Learned estimates of DFT results for real and hypothetical materials:

[ML-r²SCAN+rVV10 with HSE06 band edges] P6_3/mmc Ti3SiC2(10-12) on top of F-43m ScPdSb(110) (remark: this method failed a lab check): n-type Schottky barrier height = 0.46 eV
[ML-r2SCAN meta-GGA] CdLi2O2 [#60]: incompressibility = 92 GPa